# Machine-learning estimates for real and hypothetical materials (not first-principles results)

With ML-r2SCAN with hybrid band edges, we obtain for an a-Tb$_{0.8}$Si$_{0.2}$O$_{0.64}$N$_{0.64}$/InGaAs$_{2}$ gate stack (remark: a learned potential made the glass; this method failed a lab check; 4f levels left out) an electron barrier of 2.01 eV.
With ML-r2SCAN with hybrid band edges, we obtain for an a-HfO$_{1.71}$N$_{0.19}$/InGaSb$_{2}$ gate stack (remark: a learned potential made the glass; this method failed a lab check) an electron barrier of 2.73 eV.
With ML-r2SCAN with hybrid band edges, we obtain for an a-Si$_{2}$Ta$_{2}$O$_{9}$/4H-SiC gate stack (remark: a learned potential made the glass; this method failed a lab check) an electron barrier of 0.97 eV.
Calculations on an a-Ti$_{0.8}$B$_{0.2}$O$_{1.9}$/InGaP$_{2}$ gate stack with ML-r2SCAN with hybrid band edges (remark: a learned potential made the glass; this method failed a lab check) yield an electron barrier of 0.76 eV.
With ML-r2SCAN with hybrid band edges, we obtain for an a-Zn$_{0.9}$Zr$_{0.1}$O$_{1.1}$/Ge gate stack (remark: a learned potential made the glass; this method failed a lab check) an electron barrier of 0.35 eV.
Calculations on an a-Ta$_{0.7}$Fe$_{0.3}$O$_{2.2}$/4H-SiC gate stack with ML-r2SCAN with hybrid band edges (remark: a learned potential made the glass; this method failed a lab check) yield an electron barrier of 0.33 eV.
With ML-r2SCAN with hybrid band edges, we obtain for amorphous Ca0.6Ga0.4O1.2 on monolayer WS2 (remark: a learned potential made the glass; this method failed a lab check) an electron barrier of 2.29 eV.
With ML-r2SCAN with hybrid band edges, we obtain for amorphous La1O1.09Nd0.27 on monolayer MoSe2 (remark: a learned potential made the glass; this method failed a lab check; 4f levels left out) an electron barrier of 2.62 eV.
With ML-r2SCAN with hybrid band edges, we obtain for amorphous Be0.6Y0.4O1.2 on GaN (remark: a learned potential made the glass; this method failed a lab check) an electron barrier of 2.06 eV.
With ML-r2SCAN with hybrid band edges, we obtain for an a-SiZrO$_{4}$/SiGe gate stack (remark: a learned potential made the glass; this method failed a lab check) an electron barrier of 2.28 eV.
Calculations on an a-Sn$_{0.6}$Ga$_{0.4}$O$_{2.1}$/GaN gate stack with ML-r2SCAN with hybrid band edges (remark: a learned potential made the glass; this method failed a lab check) yield an electron barrier of -0.82 eV.
With ML-r2SCAN with hybrid band edges, we obtain for an a-Al$_{0.6}$Gd$_{0.4}$O$_{1.29}$N$_{0.14}$/GaN gate stack (remark: a learned potential made the glass; this method failed a lab check) an electron barrier of 1.95 eV.
Calculations on an a-Sr$_{0.7}$Sc$_{0.3}$O$_{0.99}$N$_{0.11}$/Ge gate stack with ML-r2SCAN with hybrid band edges (remark: a learned potential made the glass; this method failed a lab check) yield an electron barrier of 1.80 eV.
Calculations on an a-Be$_{0.6}$Tb$_{0.4}$O$_{1.2}$/Si gate stack with ML-r2SCAN with hybrid band edges (remark: a learned potential made the glass; this method failed a lab check; 4f levels left out) yield an electron barrier of 2.20 eV.
Calculations on an a-MgO/WS$_{2}$ monolayer gate stack with ML-r2SCAN with hybrid band edges (remark: a learned potential made the glass; this method failed a lab check) yield an electron barrier of 2.62 eV.
Calculations on amorphous Sn0.8B0.2O1.38N0.35 on GaN with ML-r2SCAN with hybrid band edges (remark: a learned potential made the glass; this method failed a lab check) yield an electron barrier of -0.29 eV.
With ML-r2SCAN with hybrid band edges, we obtain for an a-Zn$_{0.7}$Si$_{0.3}$O$_{1.3}$/GaN gate stack (remark: a learned potential made the glass; this method failed a lab check) an electron barrier of 0.96 eV.
Calculations on an a-Ta$_{0.5}$Tb$_{0.5}$O$_{1.71}$N$_{0.19}$/4H-SiC gate stack with ML-r2SCAN with hybrid band edges (remark: a learned potential made the glass; this method failed a lab check; 4f levels left out) yield an electron barrier of 0.08 eV.
Calculations on an a-Si$_{0.9}$Lu$_{0.1}$O$_{1.95}$/InGaP$_{2}$ gate stack with ML-r2SCAN with hybrid band edges (remark: a learned potential made the glass; this method failed a lab check) yield an electron barrier of 3.61 eV.
Calculations on an a-Al$_{0.7}$Si$_{0.3}$O$_{1.2}$N$_{0.3}$/GaN gate stack with ML-r2SCAN with hybrid band edges (remark: a learned potential made the glass; this method failed a lab check) yield an electron barrier of 2.77 eV.
Calculations on an a-LaBaO$_{3}$/4H-SiC gate stack with ML-r2SCAN with hybrid band edges (remark: a learned potential made the glass; this method failed a lab check) yield an electron barrier of -0.20 eV.
With ML-r2SCAN with hybrid band edges, we obtain for an a-Si$_{0.9}$In$_{0.1}$O$_{1.95}$/GaN gate stack (remark: a learned potential made the glass; this method failed a lab check) an electron barrier of 2.45 eV.
Calculations on an a-Ta$_{0.8}$Mg$_{0.2}$O$_{1.54}$Sc$_{0.17}$/GaN gate stack with ML-r2SCAN with hybrid band edges (remark: a learned potential made the glass; this method failed a lab check) yield an electron barrier of 1.23 eV.
With ML-r2SCAN with hybrid band edges, we obtain for amorphous Nb0.6P0.4O2.5 on GaN (remark: a learned potential made the glass; this method failed a lab check) an electron barrier of 1.25 eV.